Compound  Symmetry  Theory  Imaginary dielectric function ε_2 (interband only) at 3 eV
Y2MgGe16  R3m  ML-DFT-r2SCAN  23